Properties predicted by machine learning for possibly hypothetical materials:

(212) Ge2ON2 surface (space group Pmma, #51) / ML-DFT (r2SCAN) / ionization potential 6.56 eV
(110) ScNiCu surface (space group I4mm, #107) / ML-DFT (r2SCAN) / surface energy 1.36 J/m2
Y-Se-Mg glass (29 at.% Se and 18 at.% Mg, balance Y) / ML-r²SCAN+rVV10 (remark: a learned potential made the glass) / formation energy -0.95 eV/atom
Fe3PtO (space group Pm-3m, #221) / ML-DFT (r2SCAN) / formation energy -0.49 eV/atom